Surrogate-model predictions

When Pnma Sb2S3(100) on Pnma LaGaO3(001) is calculated with ML-predicted r²SCAN+rVV10, the ideal work of separation is 0.39 J/m^2. When an Al(111) coating on Ti-terminated 312 MAX-type Ti3AlC2(0001) is calculated with ML-predicted r²SCAN+rVV10 (remark: this method has passed no lab check, and failed one on pairs that react), the ideal work of separation is 3.68 J/m^2. We ran ML-predicted r²SCAN+rVV10 on LaAsTe(001) with a TiRu(110) overlayer (remark: this method failed a lab check: work of separation) and found that its ideal work of separation is 2.15 J/m^2. When YSb(100) with a TaNi2(001) overlayer is calculated with ML-predicted r²SCAN+rVV10, the ideal work of separation is 2.82 J/m^2. We ran ML-predicted r²SCAN+rVV10 on Fm-3m AgBr(100) on Fm-3m CsF(100) and found that its ideal work of separation is 0.33 J/m^2. When monoclinic MoO2(100) with a MoP(10-10) overlayer is calculated with ML-predicted r²SCAN+rVV10, the ideal work of separation is 1.39 J/m^2. We ran ML-predicted r²SCAN+rVV10 on AlInN2(100) [wurtzite (11-20)] with a Rb2Se(110) overlayer and found that its ideal work of separation is 0.74 J/m^2. We ran ML-predicted r²SCAN+rVV10 on RuSi(100) with a ScNi2(100) overlayer (remark: this method failed a lab check: work of separation) and found that its ideal work of separation is 4.7 J/m^2. When AlAs(110) with a LiPb(11-20) overlayer is calculated with ML-predicted r²SCAN+rVV10 (remark: this method failed a lab check: work of separation), the ideal work of separation is 0.66 J/m^2. When Fm-3m LaBi(100) on Cmc21 Sr2Nb2O7(010) is calculated with ML-predicted r²SCAN+rVV10 (remark: this method failed a lab check: work of separation), the ideal work of separation is 0.64 J/m^2. We ran ML-predicted r²SCAN+rVV10 on a Zr(0001) coating on zircon-type YPO4(100) (remark: this method failed a lab check: a work of adhesion's change between two substrates) and found that its ideal work of separation is 1.46 J/m^2. We ran ML-predicted r²SCAN+rVV10 on TlF(100) with a RuAs2(010) overlayer and found that its ideal work of separation is 0.36 J/m^2. When PtP2(100) with an YZn(100) overlayer is calculated with ML-predicted r²SCAN+rVV10 (remark: this method failed a lab check: work of separation), the ideal work of separation is 3.38 J/m^2. When P6/mmm NdGa2(10-11) on P4/mmm MnAl(001) is calculated with ML-predicted r²SCAN+rVV10, the ideal work of separation is 2.85 J/m^2. When Pm-3m TbMg(100) on P63/mmc MoS2(0001) is calculated with ML-predicted r²SCAN+rVV10 (remark: this method failed a lab check: work of separation), the ideal work of separation is 2.07 J/m^2. We ran ML-predicted r²SCAN+rVV10 on RbF(100) with an Ir3Ge7(100) overlayer (remark: this method failed a lab check: work of separation) and found that its ideal work of separation is 0.46 J/m^2. We ran ML-predicted r²SCAN+rVV10 on KCl(100) with a tetragonal MoO2(001) overlayer (remark: this method failed a lab check: work of separation) and found that its ideal work of separation is 0.53 J/m^2. We ran ML-predicted r²SCAN+rVV10 on NaNO3(10-11) with an YB12(110) overlayer (remark: this method failed a lab check: work of separation) and found that its ideal work of separation is 0.97 J/m^2. We ran ML-predicted r²SCAN+rVV10 on Ta2B(001) with an YAg(100) overlayer and found that its ideal work of separation is 3.38 J/m^2. When Te2SO7(010) with a Nb3B4(001) overlayer is calculated with ML-predicted r²SCAN+rVV10 (remark: this method failed a lab check: work of separation), the ideal work of separation is 1 J/m^2. We ran ML-predicted r²SCAN+rVV10 on MoP2(010) with a Nb2AlC(0001) overlayer and found that its ideal work of separation is 3.55 J/m^2. When FeAs2(101) with a TiRu(100) overlayer is calculated with ML-predicted r²SCAN+rVV10 (remark: this method failed a lab check: work of separation), the ideal work of separation is 4 J/m^2. We ran ML-predicted r²SCAN+rVV10 on Cu2CdSnTe4(101) with a Lu(0001) overlayer (remark: this method failed a lab check: work of separation) and found that its ideal work of separation is 2.57 J/m^2. When AlP(110) with a TiN(100) overlayer is calculated with ML-predicted r²SCAN+rVV10 (remark: this method failed a lab check: work of separation), the ideal work of separation is 0.79 J/m^2.